Output of a DFT surrogate for known or invented materials:

ML WS₂ covered by amorphous Ta₀.₉Sm₀.₁O₂.₄ | ML-r2SCAN with hybrid band edges (remark: a learned potential made the glass; this method failed a lab check; 4f levels left out) | conduction-edge offset (barrier for electrons): 0.81 eV
GaN covered by amorphous SmLaO₃ | ML-r2SCAN with hybrid band edges (remark: a learned potential made the glass; this method failed a lab check; 4f levels left out) | conduction-edge offset (barrier for electrons): 1.48 eV
amorphous Ti0.6Sc0.4O1.8 on GaN | ML-r2SCAN with hybrid band edges (remark: a learned potential made the glass; this method failed a lab check) | conduction-edge offset (barrier for electrons): 0.90 eV
ML MoS₂ covered by amorphous Nb₀.₈P₀.₂O₂.₅ | ML-r2SCAN with hybrid band edges (remark: a learned potential made the glass; this method failed a lab check) | conduction-edge offset (barrier for electrons): 0.33 eV
GaN covered by amorphous Ti₀.₈Hf₀.₂O₂ | ML-r2SCAN with hybrid band edges (remark: a learned potential made the glass; this method failed a lab check) | conduction-edge offset (barrier for electrons): 0.73 eV
amorphous Al0.9Dy0.1O1.5 on GaN | ML-r2SCAN with hybrid band edges (remark: a learned potential made the glass; this method failed a lab check; 4f levels left out) | conduction-edge offset (barrier for electrons): 2.45 eV
ML MoS₂ covered by amorphous Zr₀.₇Al₀.₃O₁.₁₃P₀.₄₈ | ML-r2SCAN with hybrid band edges (remark: a learned potential made the glass; this method failed a lab check) | conduction-edge offset (barrier for electrons): 1.49 eV
Si covered by amorphous La₀.₆B₀.₄O₁.₅ | ML-r2SCAN with hybrid band edges (remark: a learned potential made the glass; this method failed a lab check) | conduction-edge offset (barrier for electrons): 2.36 eV